ML-HSE06+SOC predicts that GaAs0.375Sb0.625/GaAs0.3125P0.6875 on GaAs(110) has an estimated second layer's gap of 1.68 eV. ML-HSE06+SOC predicts that ZnO/In0.25Ga0.75N on ZnO(0001) has an estimated second layer's gap of 2.14 eV. ML-HSE06+SOC gives InGaAs (37.5% In)/Al₀.₅Ga₀.₅As₀.₆₂₅P₀.₃₇₅ on a (001) GaAs substrate an estimated second layer's gap of 1.88 eV. ML-HSE06+SOC gives indium arsenide/HgZnSe (6.25% Hg) on a (001) GaAs substrate an estimated second layer's gap of 2.09 eV. ML-HSE06+SOC predicts that InGaP (50% In)/ZnMgS (12.5% Zn) on a (001) ZnTe substrate has an estimated second layer's gap of 3.19 eV. ML-HSE06+SOC predicts that InGaAs (50% In)/AlAsP (18.75% P) on a (001) In₀.₆₂₅Al₀.₃₇₅As substrate has an estimated second layer's gap of 1.49 eV. ML-HSE06+SOC predicts that germanium/AlAsP (50% P) on a (110) GaAs substrate has an estimated second layer's gap of 2.00 eV. ML-HSE06+SOC gives SiGe (71.875% Ge)/gallium arsenide on a (001) In₀.₂₃₂₅Ga₀.₇₆₇₅As substrate an estimated second layer's gap of 1.05 eV. ML-HSE06+SOC gives GaAsP (75% P)/germanium on a (001) Si₀.₄₀₆₂₅Ge₀.₅₉₃₇₅ substrate an estimated second layer's gap of 0.71 eV. ML-HSE06+SOC predicts that InAs0.3125P0.6875/Al0.8125Ga0.1875As0.1875Sb0.8125 on InP(001) has an estimated second layer's gap of 1.18 eV. ML-HSE06+SOC gives InGaAs (31.25% In)/indium phosphide on a (001) AlAs substrate an estimated second layer's gap of 1.42 eV. ML-HSE06+SOC predicts that ZnCdS (50% Zn)/HgZnS (62.5% Hg) on a (001) GaAs substrate has an estimated second layer's gap of 1.21 eV.